Estimated by a model fitted to DFT

{"compound": "GaP(110)/AgAlTe2(101)", "method": "ML-r²SCAN+rVV10", "interface separation energy [J/m2]": 0.6}
{"compound": "Ti2N(110)/cubic NbN(100)", "method": "ML-r²SCAN+rVV10", "interface separation energy [J/m2]": 3.9}
{"compound": "Si3Ge(112) [diamond structure (110)]/AlNbO4(20-1)", "method": "ML-r²SCAN+rVV10", "interface separation energy [J/m2]": 0.8}
{"compound": "P21/m Ta2Se3(10-1) on Pm-3m PdCu3(100)", "method": "ML-r²SCAN+rVV10", "interface separation energy [J/m2]": 1.4}
{"compound": "Ce(111)–Ta2C(0001) interface", "method": "ML-r²SCAN+rVV10", "remark": "this method has passed no lab check, and failed one on pairs that react", "work of interfacial separation per unit area [J/m2]": 3.6}
{"compound": "Hf3AlN(010)/Mg2Si(110)", "method": "ML-r²SCAN+rVV10", "remark": "this method failed a lab check: work of separation", "interface separation energy [J/m2]": 2.8}
{"compound": "R-3m SrCN2(01-12) on P42/mnm SnO2(100)", "method": "ML-r²SCAN+rVV10", "interface separation energy [J/m2]": 0.8}
{"compound": "YCu5(11-21)/Ta2GaC(0001)", "method": "ML-r²SCAN+rVV10", "interface separation energy [J/m2]": 4}